All results below come from a machine-learned surrogate that estimates what the named method would give; none is a calculation or measurement. Some random noise has been added.

The complex binding energy (energy released on pairing) for neutral pair from neutral constituents for In on Ge's site next to interstitial Ag in diamond-cubic Ge (Fd-3m), according to surrogate HSE06, is about 1.3 eV.
The short answer is that the surrogate HSE06 binding energy (positive if they attract) (between neutral defects) for the $\mathrm{Mn_{i}}$-$\mathrm{Pd_{i}}$ complex in germanium is about 0.9 eV.
The pairing energy for neutral pair from neutral constituents (energy released on pairing) that surrogate HSE06 assigns to substitutional hydrogen neighboring substitutional sodium (HGe–NaGe) in diamond-cubic Ge (Fd-3m, no. 227) is about 2.3 eV.
Here the binding energy (positive if they attract) (between neutral defects) for a complex of a Ge vacancy and La replacing Si in zincblende SiGe (F4̄3m, long-range-ordered alloy) is given by surrogate HSE06 as 2.73 eV.
